ML estimates for known or invented materials.

| Compound | Method | Remark | Electron barrier [eV] |
|---|---|---|---|
| Mg (10-11) (P6<sub>3</sub>/mmc) contact to LaYO<sub>3</sub> (001) (Pnma) | ML-r²SCAN+rVV10 with HSE06 band edges | this method failed a lab check | 2.10 |
| PdSb<sub>2</sub> (111) (Pa-3) contact to BiFeO<sub>3</sub> (11-20) (R3c) | ML-r²SCAN+rVV10 with HSE06 band edges | this method failed a lab check | 1.11 |
| PdTe (10-10) (P6<sub>3</sub>/mmc) contact to Ca<sub>3</sub>GeO (121) (Imma) | ML-r²SCAN+rVV10 with HSE06 band edges | this method failed a lab check | 0.92 |
| MoO<sub>2</sub> (100) (P4<sub>2</sub>/mnm) contact to NaInSe<sub>2</sub> (10-14) (R-3m) | ML-r²SCAN+rVV10 with HSE06 band edges | this method failed a lab check | 1.37 |
| ZrSi (010) (Cmcm) contact to TeO<sub>3</sub> (0001) (R-3c) | ML-r²SCAN+rVV10 with HSE06 band edges | this method failed a lab check | -0.29 |
| Co (100) (Fm-3m)/Cu2ZnGeS4 (001) (I-42m) | ML-r²SCAN+rVV10 with HSE06 band edges | this method failed a lab check | 0.81 |
| Fm-3m Al(111) on R-3m CuInO2(01-12) | ML-r²SCAN+rVV10 with HSE06 band edges | this method failed a lab check | 0.17 |
| Nb<sub>5</sub>Se<sub>4</sub> (100) (I4/m) contact to AgYTe<sub>2</sub> (100) (P-42<sub>1</sub>m) | ML-r²SCAN+rVV10 with HSE06 band edges | this method failed a lab check | 0.45 |
| IrO<sub>2</sub> (110) (P4<sub>2</sub>/mnm) contact to HfO<sub>2</sub> (10-1) (P2<sub>1</sub>/c) | ML-r²SCAN+rVV10 with HSE06 band edges | this method failed a lab check | 3.43 |
| Sr (0001) (P6<sub>3</sub>/mmc) contact to Na<sub>3</sub>AgO<sub>2</sub> (001) (Ibam) | ML-r²SCAN+rVV10 with HSE06 band edges | this method failed a lab check | 0.28 |
| PtAl (110) (P2<sub>1</sub>3) contact to SrO (100) (Fm-3m) | ML-r²SCAN+rVV10 with HSE06 band edges | this method failed a lab check | 1.28 |
| Ta (100) (Im-3m) contact to ZnS (110) (F-43m) | ML-r²SCAN+rVV10 with HSE06 band edges | this method failed a lab check | 1.15 |
| Pm-3m HfRu(100) on P-43m Cu3TaSe4(110) | ML-r²SCAN+rVV10 with HSE06 band edges | this method failed a lab check | 0.93 |
| RuB<sub>2</sub> (110) (Pmmn) contact to Sr<sub>3</sub>P<sub>2</sub>O<sub>8</sub> (0001) (R-3m) | ML-r²SCAN+rVV10 with HSE06 band edges | this method failed a lab check | 5.58 |
| YIr<sub>2</sub> (110) (Fd-3m) contact to InGaN<sub>2</sub> (100) (Pmc2<sub>1</sub>) [wurtzite (11-20)] | ML-r²SCAN+rVV10 with HSE06 band edges | this method failed a lab check | 0.08 |
| TiN (100) (Fm-3m) contact to SrP (10-10) (P-62m) | ML-r²SCAN+rVV10 with HSE06 band edges | this method failed a lab check | 0.32 |